Estimates for ideal, clean interfaces

P-421m BaS3(001) on P43212 Y2Ge2O7(001) by ML-r2SCAN+rVV10 -> work per unit area to separate the interface into two free surfaces 0.71 J/m^2
tetragonal Ti2N(110)/rhombohedral PdCoO2(01-12) by ML-r2SCAN+rVV10 -> work per unit area to separate the interface into two free surfaces 4.22 J/m^2
h-YInO3(10-10)/post-perovskite CaPtO3(011) by ML-r2SCAN+rVV10 -> work per unit area to separate the interface into two free surfaces 1.46 J/m^2
Pmn21 WTe2(001) on P63/mmc Ti2InN(10-10) by ML-r2SCAN+rVV10 -> work per unit area to separate the interface into two free surfaces 0.7 J/m^2
Au(001) on top of SrO(001) by ML-r2SCAN+rVV10 (remark: this method failed a lab check: a work of adhesion's change between two substrates) -> reversible work per unit area to separate the interface into two free surfaces 0.92 J/m^2
β-Mo2N(001)/cubic Sc3InN(100) by ML-r2SCAN+rVV10 -> work per unit area to separate the interface into two free surfaces 4.71 J/m^2
orthorhombic CoB(210)/TaN(10-11) [P-6m2] by ML-r2SCAN+rVV10 -> work per unit area to separate the interface into two free surfaces 4.42 J/m^2
ilmenite-type CaSnO3(10-14)/perovskite GdScO3(001) by ML-r2SCAN+rVV10 -> work per unit area to separate the interface into two free surfaces 2.43 J/m^2
orthorhombic AuSn4(001)/tetragonal Sn(100) by ML-r2SCAN+rVV10 -> work per unit area to separate the interface into two free surfaces 0.95 J/m^2
trigonal Co2AlSi2(01-11)/orthorhombic BaB2Se6(001) by ML-r2SCAN+rVV10 (remark: this method failed a lab check: work of separation) -> work per unit area to separate the interface into two free surfaces 0.74 J/m^2
hcp Lu(10-10)/hexagonal CdSe(10-10) by ML-r2SCAN+rVV10 (remark: this method failed a lab check: work of separation) -> work per unit area to separate the interface into two free surfaces 2.15 J/m^2
P-6m2 TaN(10-10) on F-43m TmNiSb(100) by ML-r2SCAN+rVV10 (remark: this method failed a lab check: work of separation) -> work per unit area to separate the interface into two free surfaces 1.92 J/m^2
P63/mmc Ti3Al(10-10) on R-3m Ti5Al2C3(0001) by ML-r2SCAN+rVV10 -> work per unit area to separate the interface into two free surfaces 3.98 J/m^2
B2 YAg(111)/bcc W(111) by ML-r2SCAN+rVV10 -> work per unit area to separate the interface into two free surfaces 3.33 J/m^2
rhombohedral Bi(0001)/anti-ThCr2Si2-type La2BiO2(101) by ML-r2SCAN+rVV10 -> work per unit area to separate the interface into two free surfaces 0.59 J/m^2
P63/mmc Ru(0001) on C2/m MgMoO4(110) by ML-r2SCAN+rVV10 (remark: this method failed a lab check: work of separation) -> work per unit area to separate the interface into two free surfaces 0.9 J/m^2